# Predictions of a model fitted to DFT for real and hypothetical materials

At the ML-r2SCAN with HSE06 band edges level, a Mn-on-As substitution in ruthenium diarsenide in P2_1/c (under the most favorable growth conditions for the defect) (remark: further charges may be stable) shows an E_form at the VBM (q = 0) of 1.52 eV.
According to ML-r2SCAN with HSE06 band edges, a Ga-on-Ge substitution in Ge(MoO3)2 in Pa-3 (under the most favorable growth conditions for the defect) (remark: further charges may be stable) has an E_form at the VBM (q = 0) of 1.13 eV.
According to ML-r2SCAN with HSE06 band edges, a Cl-on-S substitution in Mg2ZnSeS2 in Cmc2_1 (under the most favorable growth conditions for the defect) (remark: further charges may be stable) has an E_form at the VBM (q = 0) of 1.91 eV.
According to ML-r2SCAN with HSE06 band edges, interstitial H in Ba2SrTeO6 in R-3 (in the growth that favours it most) (remark: further charges may be stable) has an E_form at the VBM (q = 0) of 2.80 eV.
According to ML-r2SCAN with HSE06 band edges, a Cr-on-Al substitution in Ba3Al4O9 in P-1 (under the most favorable growth conditions for the defect) (remark: further charges may be stable) has an E_form at the VBM (q = 0) of 1.53 eV.
According to ML-r2SCAN with HSE06 band edges, a Ga-on-Ge substitution in CaGe4O9 in C2 (under the most favorable growth conditions for the defect) (remark: further charges may be stable) has an E_form at the VBM (q = 0) of 2.12 eV.
According to ML-r2SCAN with HSE06 band edges, a F-on-O substitution in In3AlO6 in R-3 (under the most favorable growth conditions for the defect) (remark: further charges may be stable) has an E_form at the VBM (q = 0) of 0.51 eV.
At the ML-r2SCAN with HSE06 band edges level, antisite P on the As sublattice in In2AsP in R3m (under the most favorable growth conditions for the defect) (remark: further charges may be stable) shows an E_form at the VBM (q = 0) of 0.00 eV.
At the ML-r2SCAN with HSE06 band edges level, Cl on O's site in In2O3 in Ia-3 (in the growth that favours it most) (remark: further charges may be stable) shows an E_form at the VBM (q = 0) of 1.60 eV.
At the ML-r2SCAN with HSE06 band edges level, antisite Zn on the Cu sublattice in Ca3Cu2Zn2As4 in P-3m1 (under the most favorable growth conditions for the defect) (remark: further charges may be stable) shows an E_form at the VBM (q = 0) of 1.09 eV.
According to ML-r2SCAN+rVV10 with HSE06 band edges, a S-on-Se substitution in In6Se7 in P2_1/m (under the most favorable growth conditions for the defect) (remark: further charges may be stable) has an E_form at the VBM (q = 0) of 0.07 eV.
According to ML-r2SCAN with HSE06 band edges, a Ge-on-Sb substitution in zinc monoantimonide in Pbca (under the most favorable growth conditions for the defect) (remark: further charges may be stable) has an E_form at the VBM (q = 0) of 0.54 eV.